Machine-learning estimates, not calculations

According to ML-predicted HSE06, interstitial H next to interstitial Na in α-SnO (P4/nmm) has a binding energy for all-neutral constituents of -0.05 eV.

At the ML-estimated r2SCAN level, As_C with a neighbouring V_C, q = 0 in SiC (4H) shows a long-range migration barrier of 4.3 eV.

According to ML-predicted HSE06, As on Ge's site next to Cu on Ge's site in diamond-cubic Ge (Fd-3m) has a binding energy, neutral complex from neutral partners of 1.49 eV.

At the estimated HSE06 level, the Li_i-Mn_i complex in diamond cubic Si (Fd-3m) (remark: shallow levels aren't counted) shows a ε(+2/+1) − E_V of 0.62 eV.